Values estimated by a neural network for real and hypothetical materials (not calculations):

Q: What does ML-r²SCAN give for MoN deposited on Si(111)?
A: The interface energy is -3.13 J m-2.

Q: What does ML-r²SCAN give for Rh2Si on Ga2AsP(110)?
A: The interface energy is 0.82 J m-2.

Task: estimate the ML-r²SCAN result for CaAl$_2$ deposited on AlGaN$_2$(0001).
Answer: interface energy 0.45 J m-2

Task: estimate the ML-r²SCAN result for Y$_3$Au$_2$ deposited on 4H-SiC(0001).
Answer: interface energy 1.27 J m-2